Compound, Space group, Functional, Hole mass [mₑ]
RbY(TeO3)2, Pnma, ML-DFT (r2SCAN), 1.73
C7H14Cl2P4O2Zn, P-1, ML-r2SCAN+rVV10, 8.5